These calculated values have been blurred a little, so none is exact

Formula & Symmetry & System & Method & Remark & Result \\
\hline
monoclinic ZrO2 & - & Sc at a site normally held by Zr in the first coordination shell of a single F interstitial & approximate HSE06 & Sc_Zr–F_i(0) can rearrange into a lower defect; the host may rearrange around Sc_Zr–F_i(0); Sc_Zr–F_i can rearrange into a lower defect & transition level below conduction band (0/-2) 3.53 eV \\
4H-SiC & P63mc & Cl_C-Sc_Si complex & approximate HSE06 & - & charge transition level (-1/-2) below the conduction band minimum 0.47 eV \\
alpha-Ge & - & single Ge vacancy and P on the Ge sublattice side by side & approximate HSE06 & - & depth of the 0/-1 level below the CBM 0.39 eV \\
β-Si3N4 & - & substitutional P on the Si site and substitutional P on the Si site on neighbouring sites & approximate HSE06 & - & 0/-2 level below the conduction band minimum 1.34 eV \\
monoclinic HfO2 & P21/c & Lu on Hf's site next to Lu on Hf's site & approximate HSE06 & the host may rearrange around Lu_Hf–Lu_Hf(+1); a lower state of Lu_Hf–Lu_Hf(+1) may be missing; the host may rearrange around Lu_Hf–Lu_Hf(0) & ε(+1/0) measured down from the conduction band edge 5.55 eV \\